Surrogate-model predictions

I4/m Ti₄O₅ (100) covered by I4/mmm Gd₂BiO₂ (103) by ML-r²SCAN+rVV10 -> work of separation 1.82 J/m²
Fm-3m PtSn₂ (110) covered by I4/mmm Y₂BiO₂ (001) by ML-r²SCAN+rVV10 -> work of separation 2.26 J/m²